Surrogate-model predictions

cubic YbIn(110) on a cubic NbRuSb(110) substrate by ML-r2SCAN+rVV10 (remark: this method failed a lab check: work of separation) => W_sep 2.3 J/m^2
cubic YB6(110) on an orthorhombic Sr2Ta2O7(010) substrate by ML-r2SCAN+rVV10 (remark: this method failed a lab check: work of separation) => W_sep 1.89 J/m^2
Cmce KO(010) on Fm-3m CaS(100) by ML-r2SCAN+rVV10 => W_sep 0.49 J/m^2
rhombohedral Ti5Al2C3(0001) on a tetragonal CdSiAs2(110) substrate by ML-r2SCAN+rVV10 (remark: this method failed a lab check: work of separation) => W_sep 3.01 J/m^2
Pm-3m ThRh3(111) on P4mm BaTiO3(110) by ML-r2SCAN+rVV10 (remark: this method failed a lab check: work of separation) => W_sep 1.51 J/m^2
cubic Ca(111) on an orthorhombic Fe3C(010) substrate by ML-r2SCAN+rVV10 => W_sep 2.24 J/m^2
tetragonal NbAs(101) on a trigonal Pd3P2S8(0001) substrate by ML-r2SCAN+rVV10 (remark: this method failed a lab check: work of separation) => W_sep 1.73 J/m^2
Fe(110) on PbF2(111) (fluorite structure) by ML-r2SCAN+rVV10 (remark: this method failed a lab check: a work of adhesion's change between two substrates) => W_sep 1.17 J/m^2
tetragonal NbTe4(110) on a cubic Ca3SnO(110) substrate by ML-r2SCAN+rVV10 (remark: this method failed a lab check: work of separation) => W_sep 1.16 J/m^2
orthorhombic NbB(010) on a cubic AlP(110) substrate by ML-r2SCAN+rVV10 (remark: this method failed a lab check: work of separation) => W_sep 2.86 J/m^2
Pm-3m VRh3(100) on Pmmn RuB2(001) by ML-r2SCAN+rVV10 => W_sep 4.8 J/m^2
hexagonal Be(10-10) on an orthorhombic K2PtS2(001) substrate by ML-r2SCAN+rVV10 (remark: this method failed a lab check: work of separation) => W_sep 0.41 J/m^2
P4/mmm NbIr(110) on Cmce Ba2PdF6(100) by ML-r2SCAN+rVV10 (remark: this method failed a lab check: work of separation) => W_sep 1.76 J/m^2
tetragonal YSi2(101) on a cubic Si(100) substrate by ML-r2SCAN+rVV10 (remark: this method failed a lab check: work of separation) => W_sep 1.98 J/m^2
orthorhombic Cr3C(010) on a cubic HoHg(111) substrate by ML-r2SCAN+rVV10 => W_sep 3.68 J/m^2
Al(001)/N-ended ε-TaN-structured TaN(11−21) interface by ML-r2SCAN+rVV10 (remark: this method has passed no lab check, and failed one on pairs that react) => W_sep 2.47 J/m^2
trigonal Ni2In3(10-10) on a rhombohedral ZrCl2(0001) substrate by ML-r2SCAN+rVV10 (remark: this method failed a lab check: work of separation) => W_sep 0.28 J/m^2
rhombohedral RbDyO2(10-14) on a monoclinic ScTaO4(110) substrate by ML-r2SCAN+rVV10 => W_sep 1.21 J/m^2
C2221 Y3TaO7(110) on Cmc21 Rb2S3(110) by ML-r2SCAN+rVV10 => W_sep 0.87 J/m^2
cubic LaZn(100) on a cubic NdSe(100) substrate by ML-r2SCAN+rVV10 => W_sep 1.32 J/m^2
Rh(001) on Ti-ended Ti5Si3(10−11) (Mn5Si3 structure) by ML-r2SCAN+rVV10 (remark: this method has passed no lab check, and failed one on pairs that react) => W_sep 5.87 J/m^2
Pnma Ni3B(010) on P6222 TaGe2(0001) by ML-r2SCAN+rVV10 => W_sep 4.75 J/m^2
orthorhombic CaAg(010) on a hexagonal Nb5N6(0001) substrate by ML-r2SCAN+rVV10 => W_sep 2.15 J/m^2
orthorhombic ScSi(111) on a tetragonal MgF2(100) substrate by ML-r2SCAN+rVV10 (remark: this method failed a lab check: work of separation) => W_sep 0.66 J/m^2
cubic ScRh3(111) on a rhombohedral Sr3V2O8(0001) substrate by ML-r2SCAN+rVV10 (remark: this method failed a lab check: work of separation) => W_sep 1.26 J/m^2
cubic ZrW2(100) on a cubic Bi2Ru2O7(111) substrate by ML-r2SCAN+rVV10 => W_sep 4.42 J/m^2
cubic Cu(111) on a tetragonal AuBr(001) substrate by ML-r2SCAN+rVV10 (remark: this method failed a lab check: work of separation) => W_sep 0.46 J/m^2
orthorhombic PtSi(100) on an orthorhombic SrGd2O4(100) substrate by ML-r2SCAN+rVV10 (remark: this method failed a lab check: work of separation) => W_sep 1.8 J/m^2
cubic HoTl(110) on a tetragonal Sr3Ti2O7(001) substrate by ML-r2SCAN+rVV10 (remark: this method failed a lab check: work of separation) => W_sep 1.28 J/m^2
cubic SrHg(110) on a cubic VIr3(100) substrate by ML-r2SCAN+rVV10 => W_sep 2.82 J/m^2
Ce(111)/CdF2(110) interface by ML-r2SCAN+rVV10 (remark: this method failed a lab check: a work of adhesion's change between two substrates) => W_sep 3 J/m^2
Im-3m Fe(111) on P63/mcm Hf5Si3(0001) by ML-r2SCAN+rVV10 => W_sep 3.9 J/m^2